Machine-learning estimates, not calculations

| formula | space group | case | theory | result |
|---|---|---|---|---|
| hexagonal La2O3 | - | Se substituting O and migrating via a O vacancy in the 0 charge state | ML-r2SCAN | rate-limiting migration barrier 2.96 eV |
| In2O3 | Ia-3 | +2 state of Sr in interstitial configuration, bixbyite | surrogate HSE06 | rate-limiting migration barrier 1.54 eV |
| Si3N4 | P63/m | Ge migration by the interstitial mechanism, β-phase, charge +1 | ML-predicted HSE06 | hopping barrier for long-range diffusion 0.11 eV |
| GaSb | F-43m | interstitial P diffusion, zinc-blende, charge -1 | estimated r2SCAN | migration barrier 0.78 eV |
| crystalline InGaZnO4, with Ga and Zn ordered in rows | - | Y in interstitial configuration in the +3 charge state | ML-estimated r2SCAN | long-range migration barrier 1.5 eV |
| GaN | P63mc | Zr migration by the interstitial mechanism, wurtzite, charge 0 | surrogate HSE06 | rate-limiting migration barrier 1.6 eV |
| Al2O3 | - | diffusing Bi interstitials, q = +5, θ-phase | ML-predicted r2SCAN | migration barrier 2.55 eV |
| YOF | - | +4 state of the interstitial Hf atom, rhombohedral | surrogate r2SCAN | migration barrier 2.51 eV |